Calculated results with some random noise added

Interstitial Be (Be_i) diffusion in diamond-cubic germanium (doubly positive) was studied in approximate DFT (r2SCAN), where its three-dimensional migration energy equals 0.52 eV.

Within approximate hybrid DFT (HSE06), S on N's site next to Zn on Al's site in wurtzite AlN (P63mc) is found to have a binding energy Eb for (S_N-Zn_Al)[+] from S_N[+] + Zn_Al[0] (positive = bound) of -0.07 eV.

Within approximate hybrid DFT (HSE06), a complex of a Sr atom occupying a Hf lattice site and a N atom occupying an O lattice site in HfO2 (hafnium dioxide) (#29) (remark: the host may rearrange around N_O–Sr_Hf(+3)) is found to have a binding energy Eb for (N_O-Sr_Hf)[3+] from N_O[3+] + Sr_Hf[0] (positive = bound) of 2.1 eV.

Within approximate hybrid DFT (HSE06), a complex of a C substitutional and a C substitutional in diamond cubic elemental silicon (#227) is found to have a binding energy Eb for neutral pair from neutral constituents (positive = bound) of -1.62 eV.

A complex of an interstitial H atom and a N atom occupying an O lattice site in hexagonal lanthanum(III) oxide was studied in approximate hybrid DFT (HSE06) (remark: N_O–H_i(+5) may not be converged; the host may rearrange around N_O–H_i(+2)), where its (5+/2+) CTL above the VBM equals 1.69 eV.

Diffusion of Si-site P via Si vacancies in 3C-carborundum (singly positive) was studied in approximate hybrid DFT (HSE06) (remark: In r2SCAN the search met a form with two or more host atoms on other elements' sites, 3.4 eV under the path's top; The program warned of excitonic_instability at the lowest form or on the highest hop, so an electronic state may not be the lowest; At the highest saddle the closed shell isn't the lowest electronic state; If the spin changes on the way, to 2 unpaired electrons, the barrier in r2SCAN could be as low as 5.68 eV; If the spin changes on the way, to 2 unpaired electrons, the barrier in HSE06 could be as low as 6.40 eV), where its three-dimensional migration energy equals 6.8 eV.

Within approximate hybrid DFT (HSE06), a vacancy of C next to interstitial H in C (Fd-3m) is found to have a (+/0) CTL above the VBM of 0.25 eV.

A complex of a Ge atom occupying a Si lattice site and a C atom occupying an O lattice site in α-quartz silicon dioxide was studied in approximate hybrid DFT (HSE06) (remark: C_O–Ge_Si(+3) can rearrange into a lower defect; C_O–Ge_Si(+3) has rearranged away from the named sites; C_O–Ge_Si(+3) may not be converged; C_O–Ge_Si(+2) has rearranged away from the named sites; C_O–Ge_Si can rearrange into a lower defect; the host may rearrange around C_O–Ge_Si(+3)), where its (3+/2+) CTL below the CBM equals 7.4 eV.

Within approximate hybrid DFT (HSE06), a complex of a Si atom occupying a Sc lattice site and a Si atom occupying a Sc lattice site in cubic scandium(III) oxide (#206) is found to have a (3+/2+) CTL above the VBM of 0.67 eV.

Interstitial Mo (Mo_i) diffusion in bixbyite indium sesquioxide (net charge +6) was studied in approximate hybrid DFT (HSE06) (remark: r2SCAN's barrier changed by -0.56 eV from the smaller supercell to the larger, so it may not be converged in the cell's size; In r2SCAN another form that isn't compact lies up to 0.7 eV below the one that the barrier counts from; The lowest form's or the saddle's largest moves, in the smaller cell and then in HSE06, add up to over 0.8 Å, so HSE06's value is less sure), where its three-dimensional migration energy equals 2.1 eV.

A complex of a Si atom occupying a B lattice site and a Be atom occupying a B lattice site in hexagonal boron nitride was studied in approximate hybrid DFT (HSE06) (remark: Be_B–Si_B(-2) may not be converged), where its binding energy Eb for EF at the CBM (positive = bound) equals -0.07 eV.

A complex of a missing O atom and a missing Mg atom in periclase (magnesia) was studied in approximate hybrid DFT (HSE06), where its binding energy Eb for neutral pair from neutral constituents (positive = bound) equals 6.95 eV.

Al on Ti's site next to F on O's site in anatase TiO2 (I41/amd) was studied in approximate hybrid DFT (HSE06), where its binding energy Eb for (Al_Ti-F_O)[+] from Al_Ti[0] + F_O[+] (positive = bound) equals 0.08 eV.